Rough figures, taken from calculations and perturbed at random.

With exchange and correlation described by approximate HSE06, the binding energy Eb (positive if bound) for neutral defects for the B–Li complex (B_Si–Li_i) in alpha-quartz silica (P3_221) is about 7.47 eV.
With exchange and correlation described by approximate HSE06, the binding energy Eb (positive if bound) for neutral defects for the Si–Si complex (Si_As–Si_Ga) in zincblende gallium arsenide is about 2.03 eV.
Here the binding energy Eb (positive if bound) for neutral defects for the B–P complex (B_Si–P_Si) in diamond cubic silicon (Fd-3m) is given by approximate HSE06 as about 1.4 eV.
The approximate HSE06 data give the binding energy Eb (positive if bound) for neutral defects for the Hf–vacancy complex (Hf_In–V_Zn) in InGaZnO4 (IGZO) (P2/m, long-range-ordered alloy) (remark: the host may rearrange around v_Zn(0)) as 2.19 eV.
Method: approximate HSE06; property: binding energy Eb (positive if bound) for neutral defects; structure: the O–O complex (O_i–O_i) in m-hafnia (remark: O_i–O_i(0) is lower with its parts further apart); value: about -0.30 eV.
The short answer is that the approximate HSE06 binding energy Eb (positive if bound) for neutral defects for the P–P complex (P_Si–P_Si) in zircon (ZrSiO4) is about 0.90 eV.
Note on the Ga–S complex (Ga_Ge–S_Ge) in germanium-I: binding energy Eb (positive if bound) for neutral defects with approximate HSE06 is about 0.78 eV.
What does approximate HSE06 give for the binding energy Eb (positive if bound) for neutral defects of the N–H complex (N_Te–H_i) in ZnTe (zinc telluride) (F-43m)? 3.70 eV.
The binding energy Eb (positive if bound) for neutral defects that approximate HSE06 assigns to the F–Li complex (F_O–Li_Be) in alpha-beryllium oxide is about 7.9 eV.
The binding energy Eb (positive if bound) for neutral defects for the vacancy–H complex (V_O–H_i) in bixbyite yttria (remark: the atom fills the vacancy), according to approximate HSE06, is about 3.2 eV.
What does approximate HSE06 give for the binding energy Eb (positive if bound) for neutral defects of the P–Sn complex (P_Si–Sn_Si) in alpha-quartz silica? 1.80 eV.
The approximate HSE06 value of the binding energy Eb (positive if bound) for neutral defects for the F–O complex (F_O–O_N) in sinoite (disilicon dinitride oxide) (remark: the host may rearrange around F_O(0)) is about 4.10 eV.
